Machine-learning estimates for possibly hypothetical materials (not simulated directly):

The (010) face of ZnAs$_2$ (Pna2$_1$, orthorhombic) (from the bulk band edges) was studied in ML-HSE06 hybrid DFT, where its IP equals 5.2 eV. Within ML-r2SCAN+rVV10 with HSE06 band edges, R-3m TlBiS2(01-12) on P4/nmm BiOCl(001) is found to have an E$_v$(film) - E$_v$(substrate) of 3.2 eV. Ga$_3$CuO$_6$ (P2$_1$/c, monoclinic) was studied in ML-r2SCAN meta-GGA, where its high-frequency dielectric constant equals 6.1. Within ML-r2SCAN meta-GGA, Zn$_2$Lu$_2$O$_5$ (C2/m, monoclinic) is found to have an effective mass of electrons of 0.4 mₑ. Within ML-r2SCAN meta-GGA, the a-SiO$_2$/a-HfO$_2$ heterostructure with a ternary oxide interlayer of 50 cation% Ta and 50 cation% Gd (remark: a learned potential made the glass; this method failed a lab check; the HfO2 is largely crystalline) is found to have a V$_{th}$ shift of -0.21 V. GaTiGe (Pnma, orthorhombic) was studied in ML-r2SCAN meta-GGA, where its unscreened plasma frequency equals 3.5 eV. Within ML-PBEsol+U, MgCdGe2O6 (C2/c) is found to have a total (electronic + ionic) dielectric constant of 9. a CuZn (110) contact to single-layer PtTe$_2$ was studied in ML-r2SCAN+rVV10 with HSE06 band edges (remark: this method failed a lab check), where its n-type barrier height equals 0.8 eV.